| crystal | symmetry | case | functional | remark | result |
|---|---|---|---|---|---|
| monoclinic La3IrAu2 | #12 | (31-1) facet | ML-r2SCAN | - | surface energy 0.72 J/m2 |
| triclinic Ge3Mo2Se9 | #2 | (010) facet | ML-r2SCAN+U | - | IP 5.55 eV |
| tetragonal Te3Mo8WO28 | #127 | - | ML-r2SCAN+rVV10 | - | compression modulus 66 GPa |
| CaNiAu | Imma | - | ML-r2SCAN | - | ħω_p 3.67 eV |
| film of NaCl(100) (Fm-3m) on Ga2Se3(010) (Cc) | - | - | ML-r2SCAN+rVV10 | this method failed a lab check | work of separation per unit area 0.31 J/m2 |
| CuPd(110)–InTaO4(−111) (wolframite type) interface | - | - | ML-r2SCAN+rVV10 | this method failed a lab check | interface separation energy 1.26 J/m2 |
| rhombohedral Ba3Si2 | #148 | - | ML-r2SCAN | - | ΔEf -0.42 eV atom⁻¹ |
| Ba6Mn9In3P8Pd14 | P4mm | - | ML-r2SCAN | - | compression modulus 73 GPa |
| Cs2GaH3P4O14 | P21/c | - | ML-G0W0 with spin-orbit coupling | - | predicted band gap 8.89 eV |
| tetragonal Ba4Ca2Si2SnP8 | #82 | - | ML-r2SCAN | - | ion-clamped dielectric constant (r²SCAN) 8.2 |
| hexagonal Pd6SiSb2 | #189 | - | ML-r2SCAN | - | ΔEf -0.50 eV atom⁻¹ |
| orthorhombic Mo3C | #63 | - | ML-r2SCAN | - | electron-phonon resistivity at 300 K 31.5 μΩ-cm |